Rough figures, taken from calculations and perturbed at random

* polar orthorhombic hafnium(IV) oxide (Pca21, orthorhombic), N–Y defect pair (N_O–Y_Hf): approximate HSE06 (remark: N_O–Y_Hf(+4) has rearranged away from the named sites; N_O–Y_Hf(+4) may not be converged) (+2/+4) level relative to the valence band maximum 0.93 eV
* SiC (carborundum) (P63mc, hexagonal), Si-vacancy-assisted migration of Si-site Se, 4H, charge state -2: approximate HSE06 migration barrier in the (0 0 1) plane 5.04 eV
* HfZrO4 (hafnium zirconate) (Pc, monoclinic), Mg–Ti defect pair (Mg_Hf–Ti_Hf), an ordered alloy: approximate HSE06 (-3/-2) level relative to the valence band maximum 4.32 eV
* α-gallium mononitride, Fe–H defect pair (Fe_Ga–H_i): approximate HSE06 E_b (Fermi level in the middle of the gap, positive if bound) 0.39 eV
* wurtzite AlN (P63mc), Ca on Al's site next to Y on Al's site: approximate HSE06 E_b (neutral pair from neutral constituents, positive if bound) -0.32 eV
* α-Al2O3 (R-3c), Mg on Al's site next to N on O's site: approximate HSE06 (remark: Mg_Al–N_O(+4) can rearrange into a lower defect; Mg_Al–N_O(+4) may not be converged) (+3/+4) level relative to the valence band maximum 0.26 eV